Surrogate-model predictions for known or invented materials (not first-principles results)

At the ML-r²SCAN level, amorphous SiO2/HfO2 with an oxide layer of 75% Nd and 25% Hg (remark: a learned potential made the glass; this method failed a lab check; the HfO2 is largely crystalline) shows a shift in threshold voltage of -0.759 V.

According to ML-r²SCAN, the a-SiO2/a-HfO2 interface with Mg–Ho oxide interlayer (cation ratio 50:50) (remark: a learned potential made the glass; this method failed a lab check; the HfO2 is largely crystalline) has a shift in threshold voltage of -0.335 V.

According to ML-r²SCAN, the a-SiO2/a-HfO2 interface with P–Eu oxide interlayer (cation ratio 50:50) (remark: a learned potential made the glass; this method failed a lab check; the HfO2 is largely crystalline) has a shift in threshold voltage of -0.405 V.

At the ML-r²SCAN level, the a-SiO2/a-HfO2 interface with Ac–Ra oxide interlayer (cation ratio 50:50) (remark: a learned potential made the glass; this method failed a lab check; the HfO2 is largely crystalline) shows a shift in threshold voltage of -0.861 V.